crystalline Ti3Ir/a-HfO2, with 7 O/nm² at the interface by ML-DFT (r2SCAN) (remark: a learned potential made the glass; this method failed a lab check) => effective work function (EWF) 3.84 eV
Ga(HF2)F2 [P21/m], F_i by ML-hybrid DFT (HSE06) (remark: further charges may be stable) => transition level ε(0/+1) measured from the VBM 1.69 eV
melt-quenched amorphous 54Sc2O3–20La2O3–19Ta2O5–7Al2O3 (mol%) by ML-DFT (r2SCAN) (remark: a learned potential made the glass) => ΔEf -3.39 eV per atom
monolayer PdSe2/NbSe2 interface by ML-r2SCAN+rVV10 with HSE06 band edges (remark: this method failed a lab check) => electron Schottky barrier 1.71 eV
Rb3GeTe3 [C2/c] by ML-DFT (r2SCAN) => ε_elec from r2SCAN 4.90
Tl2LiNbO4 [I-4] by ML-DFT (r2SCAN) => ε_elec from r2SCAN 4.35
interface of PbZr0.5Ti0.5O3 with La0.5Bi0.5ScO3, strained to LaScO3 (001) by an ML model of a dielectric-dependent hybrid+SOC (remark: this method failed a lab check) => conduction band discontinuity ΔEc (positive if higher in the second layer) 0.47 eV
Ni2Cu3Mg [P63/mmc], (10-10) surface by ML-DFT (r2SCAN) => adsorption energy E_ads of F at the r2SCAN level -1.65 eV
ReO3 on Si(111) by ML-r2SCAN with HSE06 band edges (remark: this method failed a lab check) => electron Schottky barrier 0.55 eV
TlMg2V3O10 (thallium magnesium vanadium oxide) [P21/m] by ML-hybrid DFT (HSE06) => predicted E_gap 4.09 eV
interface of In0.25Al0.75P with GaAs0.625P0.375, strained to Al0.875Ga0.125P (110) by ML-HSE06+SOC (remark: this method failed a lab check) => conduction band discontinuity ΔEc (positive if higher in the second layer) 0.48 eV
NbFe2Au7 [P4/mmm], (101) surface by ML-DFT (r2SCAN) => surface formation energy 1.15 J m-2